Estimates, from a fitted model

Table. ML-estimated dielectric constant.
Li2PH11O8 = 5.0
SbSCl0.15I0.85 = 57
Nb2EuNi3Se9 = 18
C4N5 = 3.7
Co2Ba3P4O16 = 9
Ca3RbSbCl3F9 = 7.1
ZnCr0.4Ga1.6O4 = 11
RuKBr4 = 6.5